* amorphous Y22Mo7Si71 (at.%): ML-r2SCAN (remark: a learned potential made the glass) formation energy -0.2 eV/atom
* Zn2AgSn in P63/mmc: ML-r2SCAN energy of formation 0.1 eV per atom
* La4N3 in C2/m: ML-r2SCAN resistivity at 300 K 85 μΩ cm
* YMg (110) [Pm-3m] on a Ga2Se3 (010) [Cc] substrate: ML-r²SCAN+rVV10 (remark: this method failed a lab check) work of separation 2.2 J/m²
* LaGe4Te2 in Pmn21, (100) surface: ML-r2SCAN work function 4.3 eV
* TlZnAs3O9 in Pbcm: ML-r2SCAN energy of formation -1.3 eV per atom
* (105) Zn3MnAl6 surface in P4/mmm: ML-r2SCAN work function 4.3 eV
* magnesium selenide (MgSe) in Fm-3m, substitutional Fe impurity at the Mg site (Fe_Mg): ML-HSE06 (remark: further charges may be stable) transition level above valence band (0/-1) 2.5 eV
* MgxZn1−xO (x = 0.0625)/Mg0.1875Cd0.125Zn0.6875O heterojunction, strained to Cd0.25Zn0.75O (10−10): ML-HSE06 + spin-orbit coupling (remark: this method failed a lab check) hole barrier from the first layer into the second 0.1 eV
* barium tetragermanate (BaGe4O9) in Pc: ML-r2SCAN estimated band gap 3.9 eV
* CuSb2Pd6PtRh6 in P4/mmm: ML-r2SCAN energy of formation -0.1 eV per atom
* amorphous La0.3Y0.28Zr0.23Sr0.19O0.3N0.81: ML-r²SCAN with HSE06's shift (remark: a learned potential made the glass; this method failed a lab check) estimated Tauc gap 2.6 eV
* lanthanum magnesium hexaaluminate (LaMgAl11O19) in P63mc: ML-r2SCAN (remark: without LO-TO splitting) top optical phonon 893 cm⁻¹
* LaPd3 (110) [Pm-3m] contact to CaS (100) [Fm-3m]: ML-r²SCAN+rVV10 with HSE06 band edges (remark: this method failed a lab check) electron barrier 1.1 eV
* In0.1875Ga0.8125As0.9375P0.0625/In0.3125Ga0.6875As0.5Sb0.5 heterojunction, strained to InP (001): ML-HSE06 + spin-orbit coupling (remark: this method failed a lab check) electron barrier from the first layer into the second 0.2 eV
* Pmn21 Cu2ZnSiS4(010) on P21/c Ba2TiO4(10-1): ML-r²SCAN+rVV10 (remark: this method failed a lab check) work of separation 0.8 J/m²